Estimated by a model fitted to DFT

According to ML-estimated r2SCAN+rVV10, the tetragonal W2B (001)/α-Pt2Si (112) interface has a work of separation of 4.57 J/m².